orthorhombic YScMgO4 (Imma, #74) by ML-DFT (r2SCAN) (remark: without LO-TO splitting) → top optical phonon 628 cm⁻¹
Cu6Ag2Rh2O4F9 (P-1) by ML-r2SCAN+U (remark: without LO-TO splitting) → top optical phonon 658 cm⁻¹
Mn2VPO7 (Pna21) by ML-DFT (r2SCAN) (remark: without LO-TO splitting) → top optical phonon 1071 cm⁻¹
monoclinic Au5In4ZnSr5 (C2/m, #12) by ML-DFT (r2SCAN) (remark: without LO-TO splitting) → top optical phonon 154 cm⁻¹
hexagonal ErRhC6Au6 (P63/mmc, #194) by ML-DFT (r2SCAN) (remark: without LO-TO splitting) → top optical phonon 1278 cm⁻¹
triclinic Cu2GaHfCa2S6 (P-1, #2) by ML-r2SCAN+rVV10 (remark: without LO-TO splitting) → top optical phonon 363 cm⁻¹
cubic Na2RbP (Fm-3m, #225) by ML-DFT (r2SCAN) (remark: without LO-TO splitting) → top optical phonon 192 cm⁻¹
Al2SnO4 (Ama2) by ML-r2SCANh (remark: without LO-TO splitting) → top optical phonon 938 cm⁻¹
Mg2ZrO4 (P2/c) by ML-DFT (r2SCAN) (remark: without LO-TO splitting) → top optical phonon 709 cm⁻¹
CaZn6Ag2Ge4S16 (P-1) by ML-HSEsol (remark: without LO-TO splitting) → top optical phonon 427 cm⁻¹
Ca3Al2As4 (C2/c) by ML-DFT (r2SCAN) (remark: without LO-TO splitting) → top optical phonon 365 cm⁻¹
rhombohedral U3MgNa4N8 (R-3m, #166) by ML-DFT (r2SCAN) (remark: without LO-TO splitting) → top optical phonon 664 cm⁻¹
Cu(NH3)2CO3 (P21/c) by ML-r2SCAN+U (remark: without LO-TO splitting) → top optical phonon 3688 cm⁻¹
LiTaWO6 (P-6) by ML-DFT (r2SCAN) (remark: without LO-TO splitting) → top optical phonon 964 cm⁻¹
monoclinic Y2CeRb3Se6 (C2/m, #12) by ML-r2SCAN+rVV10 (remark: without LO-TO splitting) → top optical phonon 195 cm⁻¹
Ag6CrSiO8 (I41/amd) by ML-DFT (r2SCAN) (remark: without LO-TO splitting) → top optical phonon 954 cm⁻¹
tetragonal Ga2Cu2La (P4/nmm, #129) by ML-DFT (r2SCAN) (remark: without LO-TO splitting) → top optical phonon 211 cm⁻¹
orthorhombic ReCsS4 (Cmc21, #36) by ML-PBE0 (remark: without LO-TO splitting) → top optical phonon 537 cm⁻¹
rhombohedral PbInMg3Ca2N2 (R3m, #160) by ML-DFT (r2SCAN) (remark: without LO-TO splitting) → top optical phonon 503 cm⁻¹
orthorhombic WHfZnO6 (Pbcn, #60) by ML-DFT (r2SCAN) (remark: without LO-TO splitting) → top optical phonon 890 cm⁻¹
SrBiCuS3 (Pnma) by ML-DFT (r2SCAN) (remark: without LO-TO splitting) → top optical phonon 286 cm⁻¹
trigonal HfCs2F6 (P-3m1, #164) by ML-r2SCAN0 (remark: without LO-TO splitting) → top optical phonon 593 cm⁻¹
orthorhombic Ta2BaO6 (Pbam, #55) by ML-DFT (r2SCAN) (remark: without LO-TO splitting) → top optical phonon 879 cm⁻¹
triclinic V2P4Pd3O18 (P1, #1) by ML-DFT (r2SCAN) (remark: without LO-TO splitting) → top optical phonon 1182 cm⁻¹